Compound  Symmetry  Functional  Direct absorption edge (α = 10 μm⁻¹) [eV]
rhombohedral Cl5 K1 Rb4  No. 166  ML-r2SCAN shifted to the HSE06 gap + spin-orbit coupling  6.9
monoclinic Ca3 Cu3 Ge2 O10  No. 11  ML-r2SCAN shifted to the HSE06 gap  4.0
monoclinic C9H7AuW2O4  No. 4  ML-r2SCAN+rVV10 shifted to the HSE06 gap  3.7
TlCu(NO4)2  P-1  ML-r2SCAN shifted to the HSE06 gap  2.7
tetragonal Cl1 Cs2 I3 Sn1  No. 139  ML-r2SCAN+rVV10 shifted to the HSE06 gap  2.3
orthorhombic Al1 As12 Cs6 Ga2 In7  No. 18  ML-r2SCAN+rVV10 shifted to the HSE06 gap  2.2
triclinic Lu3 O7 Ta1  No. 2  ML-r2SCAN shifted to the HSE06 gap  5.8
monoclinic C21H15Cl2PO  No. 4  ML-r2SCAN+rVV10 shifted to the HSE06 gap  3.9
rhombohedral Br6 Na1 Rb1 Sr2  No. 146  ML-r2SCAN shifted to the HSE06 gap + spin-orbit coupling  6.2
cubic Ba1 I3 Li1  No. 221  ML-r2SCAN shifted to the HSE06 gap  4.9
orthorhombic Al1 Cd2 F12 Li1 Pb1  No. 23  ML-r2SCAN shifted to the HSE06 gap  5.3
orthorhombic Br1 Cd2 I3  No. 25  ML-r2SCAN+rVV10 shifted to the HSE06 gap  4.1
monoclinic H14 I2 O5 S2 Se14 Zn1  No. 15  ML-r2SCAN+rVV10 shifted to the HSE06 gap  2.7
C18H20N4Bi4  P1  ML-r2SCAN+rVV10 shifted to the HSE06 gap  3.3
SrMn2O4(O2)2  Fddd  ML-r2SCAN shifted to the HSE06 gap  2.5
hexagonal Cl6 In1 K1 Th1  No. 190  ML-r2SCAN+rVV10 shifted to the HSE06 gap  4.9
tetragonal Br4 Cd1 Zn1  No. 109  ML-r2SCAN+U+rVV10 shifted to the HSE06 gap  4.9
C14H14AlN2O5S2  Cc  ML-r2SCAN+rVV10 shifted to the HSE06 gap  3.3
monoclinic Gd2 O11 Po4  No. 15  ML-r2SCAN shifted to the HSE06 gap  4.3
orthorhombic Ce1 I2 La1 O4  No. 55  ML-r2SCAN+U shifted to the HSE06 gap  4.2
triclinic Cd1 Ce2 Mg1 Se8 Tl4  No. 2  ML-r2SCAN+rVV10 shifted to the HSE06 gap  2.0
triclinic Mg8 Mn2 Ni3 O13  No. 2  ML-r2SCAN shifted to the HSE06 gap  4.7
monoclinic Bi4 Li14 Se28 Sn1 Zr7  No. 12  ML-r2SCAN shifted to the HSE06 gap  2.0
tetragonal Ag1 Cs2 Np2 O7  No. 139  ML-r2SCAN shifted to the HSE06 gap  3.3
tetragonal Ca2 O1 Te1  No. 129  ML-r2SCAN shifted to the HSE06 gap  4.0
orthorhombic Ag1 O6 Y1 Zr1  No. 35  ML-r2SCAN shifted to the HSE06 gap  2.7
triclinic H24 N2 O10 Si40 Te2  No. 2  ML-r2SCAN+rVV10 shifted to the HSE06 gap  2.5
tetragonal Cu1 F6 Ti1 Zn1  No. 115  ML-r2SCAN+U shifted to the HSE06 gap  2.4
CoPSe  Pca21  ML-r2SCAN shifted to the HSE06 gap  2.4
hexagonal Co1 K6 Mo2 S9  No. 186  ML-r2SCAN+rVV10 shifted to the HSE06 gap  2.1
Mg3TiO2(BO3)2  Pmc21  ML-r2SCAN shifted to the HSE06 gap  4.8
cubic Al1 Ni1 Rb1 Zr1  No. 216  ML-r2SCAN shifted to the HSE06 gap  1.4